- LiTlCeO$_4$ [#2]: ML-r2SCAN meta-GGA m$_h$ 2.62 m_0
- CaMn5FeO12 [P1]: ML-r²SCAN+U+rVV10 m$_h$ 7.2 m_0
- K$_2$PuS$_3$ [#12]: ML-r²SCAN+rVV10 m$_h$ 3.7 m_0
- SrMg2MnH8 [P-3m1]: ML-r2SCAN meta-GGA m$_h$ 6.5 m_0
- Rb$_2$BaLiIn$_2$P$_3$ [#160]: ML-r²SCAN+rVV10 m$_h$ 0.58 m_0
- P$_9$H$_{16}$O$_4$ [#15]: ML-r²SCAN+rVV10 m$_h$ 5.1 m_0
- In$_2$GaF$_5$ [#107]: ML-r2SCAN meta-GGA m$_h$ 1.59 m_0
- Rb$_2$Sc$_2$NpSe$_6$ [#12]: ML-r²SCAN+rVV10 m$_h$ 4.3 m_0
- KSrHgSb [#216]: ML-r²SCAN+rVV10 m$_h$ 0.35 m_0
- YMn3(BO3)4 [R3]: ML-r²SCAN+U m$_h$ 3.22 m_0
- TlAgGaF$_6$ [#82]: ML-r2SCAN meta-GGA m$_h$ 9.7 m_0
- Ba$_7$GeN$_6$ [#60]: ML-r2SCAN meta-GGA m$_h$ 3.7 m_0